# Estimates from a network trained on simulations

When a neutral Pd vacancy in SmYHf2Sb3Pd2 (space group Pmmm) (Pd-rich) is calculated with ML-r2SCAN, the formation energy is 1.63 eV.
We ran ML-r2SCAN+rVV10 on a neutral vacancy on the S sublattice in Na4Si2S5 (space group P-1, #2) (S-rich conditions) and found that its formation energy is 3.07 eV.
When a neutral vacancy on the Sc sublattice in Sc3SbSe2 (space group R-3m, #166) (Sc-rich conditions) is calculated with ML-r2SCAN, the formation energy is 0.99 eV.
We ran ML-r2SCAN on a neutral O vacancy in Sr2SnB6O12 (space group R-3) (O-rich) and found that its formation energy is 5.87 eV.
When a neutral vacancy on the O sublattice in γ-Ca2GeO4 (O-rich conditions) is calculated with ML-HSE06, the formation energy is 4.22 eV.
When a neutral vacancy on the Cr sublattice in Cr2RuGa3 (space group P4/mmm, #123) (Cr-rich conditions) is calculated with ML-r2SCAN, the formation energy is 0.41 eV.
When a neutral Pd vacancy in Pd3Ga (space group Cmcm) (Pd-rich) is calculated with ML-r2SCAN, the formation energy is 1.23 eV.
We ran ML-r2SCAN+rVV10 on a neutral vacancy on the Ge sublattice in ordered Rb2Ge0.5Si0.5Se3 (space group Cm, #8) (Ge-rich conditions) and found that its formation energy is 2.31 eV.